Neural-network predictions for materials that may not exist.

With ML-r2SCAN+rVV10, we obtain for ordered CsZnAs<sub>0.5</sub>P<sub>0.5</sub> [P-6m2, no. 187] an electron effective mass m* of 0.17 m_0.
Calculations on Sr8AuSn7O24 [P-1] with ML-HSE06 yield a predicted bandgap of 1.5 eV.